Estimates for ideal, clean interfaces

With ML-r2SCAN+rVV10, we obtain for NaN3(01-12) covered by SrMg(100) (remark: this method failed a lab check: work of separation) a separation work of 0.57 J m⁻².
Calculations on WS2(0001) covered by Ti5Al2C3(0001) with ML-r2SCAN+rVV10 (remark: this method failed a lab check: work of separation) yield a separation work of 2.43 J m⁻².
Calculations on I4/mcm W5Si3(100) on Pm-3m Ca3BiN(100) with ML-r2SCAN+rVV10 (remark: this method failed a lab check: work of separation) yield a separation work of 2.43 J m⁻².
Calculations on ZrAl3(001) covered by Al(110) with ML-r2SCAN+rVV10 yield a separation work of 2.18 J m⁻².
Calculations on NdZn(100) covered by Li(100) with ML-r2SCAN+rVV10 yield a separation work of 1.5 J m⁻².
With ML-r2SCAN+rVV10, we obtain for InGaSb2(100) [zincblende (110)] covered by Ag2F(10-10) (remark: this method failed a lab check: work of separation) a separation work of 0.97 J m⁻².
With ML-r2SCAN+rVV10, we obtain for I41/amd YSi2(001) on Pm-3m SrHg(100) a separation work of 1.96 J m⁻².
With ML-r2SCAN+rVV10, we obtain for CuScO2(10-10) covered by PrHg(110) (remark: this method failed a lab check: work of separation) a separation work of 1.22 J m⁻².
With ML-r2SCAN+rVV10, we obtain for NdN(100) covered by TlF(100) a separation work of 0.6 J m⁻².
With ML-r2SCAN+rVV10, we obtain for F-43m TiPtGe(110) on F-43m TiCoSb(110) a separation work of 4.51 J m⁻².
With ML-r2SCAN+rVV10, we obtain for Rb2Se(111) covered by Pd(111) (remark: this method failed a lab check: work of separation) a separation work of 0.93 J m⁻².
Calculations on NaTmS2(10-14) covered by Cr5B3(001) with ML-r2SCAN+rVV10 (remark: this method failed a lab check: work of separation) yield a separation work of 2.37 J m⁻².
With ML-r2SCAN+rVV10, we obtain for BaZnOS(110) covered by Nb2AlC(10-10) (remark: this method failed a lab check: work of separation) a separation work of 1.88 J m⁻².
With ML-r2SCAN+rVV10, we obtain for P-3m1 Ta2C(01-11) on Fm-3m TiN(100) a separation work of 2.73 J m⁻².
Calculations on VNi3(101) covered by Ta2Te3(20-1) with ML-r2SCAN+rVV10 yield a separation work of 1.83 J m⁻².
Calculations on Pnma Pt2Ge3(100) on R3m NiS(11-20) with ML-r2SCAN+rVV10 yield a separation work of 1.69 J m⁻².
With ML-r2SCAN+rVV10, we obtain for CsBr(110) covered by ZrGe2(021) (remark: this method failed a lab check: work of separation) a separation work of 0.31 J m⁻².
With ML-r2SCAN+rVV10, we obtain for PtTe(0001) covered by SmRh(100) a separation work of 2.13 J m⁻².
With ML-r2SCAN+rVV10, we obtain for MoP(10-10) covered by V5Si3(110) a separation work of 4.3 J m⁻².
With ML-r2SCAN+rVV10, we obtain for ScRh3(110) covered by Ir3Si4(100) a separation work of 4.99 J m⁻².
With ML-r2SCAN+rVV10, we obtain for Na(110) covered by Ni3Si(100) a separation work of 1.63 J m⁻².
With ML-r2SCAN+rVV10, we obtain for ThRh3(100) covered by Ni(111) a separation work of 4.2 J m⁻².
Calculations on InS(100) covered by VFeSb(110) with ML-r2SCAN+rVV10 yield a separation work of 1.69 J m⁻².
With ML-r2SCAN+rVV10, we obtain for Hf2Ge(112) covered by Ti3InN(111) a separation work of 3.52 J m⁻².
Calculations on Co2Al9(101) covered by V(111) with ML-r2SCAN+rVV10 yield a separation work of 4.18 J m⁻².
Calculations on Nb2GaC(0001) covered by Ni2Si(101) with ML-r2SCAN+rVV10 yield a separation work of 4.97 J m⁻².
With ML-r2SCAN+rVV10, we obtain for LaTaO4(100) covered by ScSi(010) (remark: this method failed a lab check: work of separation) a separation work of 1.73 J m⁻².
With ML-r2SCAN+rVV10, we obtain for AgInSe2(101) covered by NbTe4(110) (remark: this method failed a lab check: work of separation) a separation work of 0.31 J m⁻².
With ML-r2SCAN+rVV10, we obtain for Ba2Nb5O9(001) covered by NdTe(100) a separation work of 1.23 J m⁻².
With ML-r2SCAN+rVV10, we obtain for NiGe(101) covered by MnIr(112) a separation work of 3.63 J m⁻².
Calculations on SnF3(100) covered by KF(100) with ML-r2SCAN+rVV10 yield a separation work of 0.28 J m⁻².
Calculations on NaMgF3(010) covered by YH2(110) with ML-r2SCAN+rVV10 (remark: this method failed a lab check: work of separation) yield a separation work of 1.01 J m⁻².